orthorhombic SrSnZr2O6 in Pmn2_1, #31
functional: ML-r2SCAN+U
electron band mass: 0.8 m_e